Estimated by a model fitted to DFT

We ran ML-predicted HSE06 on the Ag_Hf-N_i pair in monoclinic HfO2 (P21/c) (remark: shallow levels aren't counted) and found that its transition level above valence band (-2/-4) is 3.56 eV.

When a carbon atom at an interstitial site beside bismuth at a silicon site in 4H-SiC is calculated with ML-HSE06 (remark: shallow levels aren't counted), the ε(+3/+2) above the valence band maximum is 0.29 eV.

When In on Al's site next to Nb on La's site in rhombohedral LaAlO3 is calculated with ML-estimated HSE06 (remark: shallow levels aren't counted), the transition level above valence band (0/-1) is 4.98 eV.

When Be on Zr's site next to Si on Zr's site in HfZrO4 (Pc) (an ordered alloy) is calculated with ML-predicted HSE06 (remark: shallow levels aren't counted), the transition level above valence band (+1/0) is 0.98 eV.

We ran estimated HSE06 on the Cl_O-Ni_i pair in monoclinic ZrO2 (remark: shallow levels aren't counted) and found that its transition level above valence band (0/-1) is 4.8 eV.

When interstitial C adjacent to interstitial vanadium in wurtzite aluminium nitride is calculated with surrogate HSE (remark: shallow levels aren't counted), the transition level above valence band (0/-1) is 4.05 eV.

When the Mo_Al-Zn_Al pair in alpha-Al2O3 (R-3c) is calculated with ML-estimated HSE06 (remark: shallow levels aren't counted), the +1/0 charge-state transition energy above the VBM is 3.14 eV.

When Si on Sn's site next to a vacancy of O in rutile SnO2 is calculated with estimated HSE06 (remark: shallow levels aren't counted), the ε(+1/0) above the valence band maximum is 2.8 eV.

When Fe on La's site next to Mg on La's site in A-La2O3 is calculated with ML-predicted HSE06 (remark: shallow levels aren't counted), the ε(+1/0) − E_V is 0.86 eV.

We ran ML-predicted HSE06 on a boron atom occupying a gallium site next to beryllium replacing a gallium atom in β-Ga2O3 (C2/m) (remark: shallow levels aren't counted) and found that its energy of the 0/-1 transition above the valence band top is 1.37 eV.

When a Na_i interstitial beside Na on the Si site in low quartz (SiO2) is calculated with ML-predicted HSE06 (remark: shallow levels aren't counted), the location of ε(-1/-2) above the valence band edge is 3.78 eV.

We ran ML-predicted HSE06 on the Br_N-Mn_i pair in wurtzite GaN (P63mc) (remark: shallow levels aren't counted) and found that its +2/0 ionization level above the VBM is 2.79 eV.